Ca3 Ge4 Ir4 (Immm, #71) by ML-r2SCAN -> free-carrier plasma frequency 3.3 eV